Machine-learning estimates, not calculations

crystal & space group & system & method & remark & result \\
\hline
diamond cubic Si & - & complex of carbon on the silicon site and palladium replacing a silicon atom & ML-HSE06 & - & binding energy for E_F pinned at the valence band's top 0.21 eV \\
monoclinic ZrO2 & - & mobile interstitial Zn in charge state +2 & surrogate r2SCAN & - & activation energy for migration 2.22 eV \\
zinc-blende GaAs & - & interstitial vanadium diffusion, +3 charge state & surrogate HSE & - & migration barrier 1.34 eV \\
wurtzite AlN & - & Cd-on-Al substitution with one N atom in an interstitial position as its nearest neighbour & estimated HSE06 & - & energy lowering upon pairing, Cd_Al(-1) + N_i(0) → Cd_Al–N_i(-1) 0.23 eV \\
diamond-cubic Ge & Fd-3m & In on the Ge site next to Si at a Ge site & ML-predicted HSE06 & - & energy lowering upon pairing, In_Ge(-1) + Si_Ge(0) → In_Ge–Si_Ge(-1) 0 eV \\
zinc-blende GaP & - & Sc replacing a Ga atom next to the Ga vacancy & surrogate HSE06 & - & Fermi-level-dependent binding energy at the conduction band's bottom 0.16 eV \\
4H-SiC & - & Cr on interstitial sites in charge state +2 & ML-r2SCAN & - & migration barrier 3.17 eV \\
zinc-blende InP & - & Hf on In's site next to a vacancy of P & ML-predicted HSE06 & - & association energy for Hf_In(+1) + v_P(-1) → Hf_In–v_P(0) 0.44 eV \\
2H-MoS2 & P63/mmc & first-neighbour pair formed by one In atom in place of a host Mo atom and the Ta-on-Mo substitution & surrogate HSE06 & - & binding energy (positive if they attract) (In_Mo(-2) + Ta_Mo(-1) → In_Mo–Ta_Mo(-3)) -0.88 eV \\
wurtzite GaN & - & Ba at a site normally held by Ga next to Ca on the Ga sublattice & estimated HSE06 & shallow levels aren't counted & position of the 0/-1 level above the VBM 1.06 eV \\
zinc-blende ZnTe & - & Si on Zn's site next to Si on Zn's site & ML-HSE06 & shallow levels aren't counted & transition level above valence band (0/-2) 2.14 eV \\
In2O3 & - & interstitially diffusing Si, q = +2, bixbyite & ML-predicted r2SCAN & - & migration enthalpy 1.6 eV \\